Estimated by a model fitted to DFT

Ru₂Si(010) (Pnma) with a FePt(100) (P4/mmm) overlayer by surrogate r2SCAN+rVV10 -> work of separation (WoS) 4.3 J/m2
CuAlTe₂(110) (I-42d) with a ThSe₂(101) (Pnma) overlayer by surrogate r2SCAN+rVV10 -> work of separation (WoS) 0.6 J/m2
CdSe(0001)A (P6₃mc) with a MoP₂(111) (Cmc2₁) overlayer by surrogate r2SCAN+rVV10 (remark: this method failed a lab check: work of separation) -> work of separation (WoS) 0.7 J/m2
Fm-3m ScAs(100) on P-43n Ag3PO4(100) by surrogate r2SCAN+rVV10 (remark: this method failed a lab check: work of separation) -> work of separation (WoS) 1.6 J/m2
Pm-3n Mo3Ge(111) on P-3m1 CaCd2As2(0001) by surrogate r2SCAN+rVV10 (remark: this method failed a lab check: work of separation) -> work of separation (WoS) 2.1 J/m2
K₂PdCl₆(111) (Fm-3m) with a Nb(100) (Im-3m) overlayer by surrogate r2SCAN+rVV10 (remark: this method failed a lab check: work of separation) -> work of separation (WoS) 2.5 J/m2
P42/mnm IrO2(101) on F-43m ZnS(110) by surrogate r2SCAN+rVV10 (remark: this method failed a lab check: work of separation) -> work of separation (WoS) 0.9 J/m2
ZnAl₂O₄(110) (Fd-3m) with a Pt₃Si(10-1) (C2/m) overlayer by surrogate r2SCAN+rVV10 (remark: this method failed a lab check: work of separation) -> work of separation (WoS) 1.5 J/m2
ZnSiN₂(010) (Pna2₁) with a ScN(100) (Fm-3m) overlayer by surrogate r2SCAN+rVV10 -> work of separation (WoS) 1.4 J/m2
ZrTe(10-10) (P-6m2) with a LaZn₅(10-10) (P6/mmm) overlayer by surrogate r2SCAN+rVV10 -> work of separation (WoS) 1.4 J/m2
P63/mmc Be(0001) on I4/mcm Ta2B(001) by surrogate r2SCAN+rVV10 -> work of separation (WoS) 4.3 J/m2
Pm-3m ZrRh3(100) on Pnma YScO3(001) by surrogate r2SCAN+rVV10 (remark: this method failed a lab check: work of separation) -> work of separation (WoS) 2 J/m2